Estimates for ideal, clean interfaces

fcc Cu(110)/trigonal SnS2(0001) interface by surrogate r2SCAN+rVV10 (remark: this method failed a lab check: work of separation) => work of separation per unit area 1.38 J m-2
Pm-3m TiIr3(100) on Fm-3m La(100) by surrogate r2SCAN+rVV10 => work of separation per unit area 4.18 J m-2
tetragonal Ba2SnO4(001)/monoclinic ZrSe3(001) interface by surrogate r2SCAN+rVV10 => work of separation per unit area 0.38 J m-2
CsCl-type YbIn(110)/orthorhombic SiSe2(110) interface by surrogate r2SCAN+rVV10 (remark: this method failed a lab check: work of separation) => work of separation per unit area 0.67 J m-2